According to ML-DFT-r2SCAN, the scandium thulium oxide ScTmO3 [Pnma, orthorhombic] has an electron band mass of 3 m0.